Estimates for ideal, clean interfaces

Crystal  Functional  Remark  Work of separation [J/m2]
R-3m CaUO4(01-12)/P4/nmm SrTiN2(001) interface  estimated r2SCAN+rVV10  -  1
Pnma SrHfO3(001)/Pa-3 PtAs2(110) interface  estimated r2SCAN+rVV10  -  1.3
I4/mcm Hf2Si(001)/Fm-3m PtSn2(110) interface  estimated r2SCAN+rVV10  -  3
F-43m ScNiSb(110)/I-42d CuInSe2(110) interface  estimated r2SCAN+rVV10  -  1.7
P21/m Nb2Se3(10-1) on P-62m Pt2Ge(10-10)  estimated r2SCAN+rVV10  -  1.1
Pm-3m HfIr3(100)/F-43m ZnSe(100) interface  estimated r2SCAN+rVV10  this method failed a lab check: work of separation  2.9
Cmcm CaTi2O4(001)/I4/mmm In(101) interface  estimated r2SCAN+rVV10  -  1.3
P42/mmc PtS(101) on Fm-3m SnTe(100)  estimated r2SCAN+rVV10  -  1
Fd-3m LaPt2(100)/Pnma CaZrO3(010) interface  estimated r2SCAN+rVV10  this method failed a lab check: work of separation  2.2
P2_12_12 Pd7Se4(010)/Pbcn Mo2C(010) interface  estimated r2SCAN+rVV10  -  3.6
I4/mcm Ni2B(211) on C2/m NbTe2(20-1)  estimated r2SCAN+rVV10  -  1.3
I4/mmm Ba2ZrS4(101)/R-3c Al2O3(11-23) interface  estimated r2SCAN+rVV10  -  1.4